Estimates from a network trained on simulations (not calculations).

When a-Si₂₄.₉B₁₄.₇O₃₇.₄N₂₃ is calculated with ML-r2SCAN meta-GGA (remark: a learned potential made the glass), the static relative permittivity is 4.83.

We ran ML-r2SCAN meta-GGA on amorphous S39Si22Al20Ta19 oxide (remark: a learned potential made the glass) and found that its static relative permittivity is 6.20.

We ran ML-r2SCAN meta-GGA on amorphous titanium-germanium-selenium (5 at.% Ti, 40 at.% Ge and 55 at.% Se) (remark: a learned potential made the glass) and found that its static relative permittivity is 16.9.

We ran ML-r2SCAN meta-GGA on amorphous Al51Y49 oxide (remark: a learned potential made the glass) and found that its static relative permittivity is 13.5.

We ran ML-r2SCAN meta-GGA on amorphous Bi59N24Zn17 oxide (remark: a learned potential made the glass) and found that its static relative permittivity is 22.4.

We ran ML-r2SCAN meta-GGA on amorphous arsenic-antimony-tellurium-sulfur (22 at.% As, 47 at.% Sb, 23 at.% Te and 8 at.% S) (remark: a learned potential made the glass) and found that its static relative permittivity is 39.7.

When a-Si₂₀.₃Sr₁₅.₈Ca₄.₅O₅₆.₄N₃ is calculated with ML-r2SCAN meta-GGA (remark: a learned potential made the glass), the static relative permittivity is 9.4.

We ran ML-r2SCAN meta-GGA on a-Si₂₁.₄La₁₂.₄Al₃.₈O₅₃.₁N₉.₄ (remark: a learned potential made the glass) and found that its static relative permittivity is 12.0.

When a-Ga₁₈.₂Si₉.₅Zr₈.₇O₆₃.₆ is calculated with ML-r2SCAN meta-GGA (remark: a learned potential made the glass), the static relative permittivity is 11.0.

We ran ML-r2SCAN meta-GGA on a-Si:H (45 at.% Si and 55 at.% H, mass density 2.598 g cm⁻³) (remark: a learned potential made the glass) and found that its static relative permittivity is 14.0.

We ran ML-r2SCAN meta-GGA on amorphous Si18Sb15Ti36Se31 (remark: a learned potential made the glass) and found that its static relative permittivity is 19.8.

When amorphous germanium-antimony-tellurium-sulfur (15 at.% Ge, 31 at.% Sb, 33 at.% Te and 21 at.% S) is calculated with ML-r2SCAN meta-GGA (remark: a learned potential made the glass), the static relative permittivity is 32.3.

We ran ML-r2SCAN meta-GGA on a-Hf₂₁.₄Y₁₅.₅O₅₆.₇N₆.₃ (remark: a learned potential made the glass) and found that its static relative permittivity is 20.1.

When amorphous Si62H29Cr9 at 2.388 g/cm³ is calculated with ML-r2SCAN meta-GGA (remark: a learned potential made the glass), the static relative permittivity is 16.2.

When a-Si₃₁.₉Mg₃.₃B₁.₉O₄₉.₁N₁₃.₈ is calculated with ML-r2SCAN meta-GGA (remark: a learned potential made the glass), the static relative permittivity is 5.20.

We ran ML-r2SCAN meta-GGA on amorphous B51Si45Al4 oxide (remark: a learned potential made the glass) and found that its static relative permittivity is 3.64.

We ran ML-r2SCAN meta-GGA on amorphous germanium-arsenic-selenium (37 at.% Ge, 19 at.% As and 44 at.% Se) (remark: a learned potential made the glass) and found that its static relative permittivity is 15.2.

We ran ML-r2SCAN meta-GGA on amorphous lanthanum-nitrogen-hydrogen (25 at.% La, 34 at.% N and 41 at.% H, mass density 2.522 g cm⁻³) (remark: a learned potential made the glass) and found that its static relative permittivity is 17.4.

When a-Si₃₄.₆B₃O₃₉.₉N₂₂.₅ is calculated with ML-r2SCAN meta-GGA (remark: a learned potential made the glass), the static relative permittivity is 5.21.

We ran ML-r2SCAN meta-GGA on amorphous La97Ti3 oxide (remark: a learned potential made the glass) and found that its static relative permittivity is 26.6.

We ran ML-r2SCAN meta-GGA on amorphous Zr59Bi35Sb6 oxide (remark: a learned potential made the glass) and found that its static relative permittivity is 24.2.

We ran ML-r2SCAN meta-GGA on amorphous Zr53Ta35Al12 oxide (remark: a learned potential made the glass) and found that its static relative permittivity is 20.0.

We ran ML-r2SCAN meta-GGA on a-Ga₃₁Al₆.₃P₂O₆₀.₈ (remark: a learned potential made the glass) and found that its static relative permittivity is 10.2.

We ran ML-r2SCAN meta-GGA on a-La₂₄.₃Hf₁₃.₁O₆₂.₆ (remark: a learned potential made the glass) and found that its static relative permittivity is 23.7.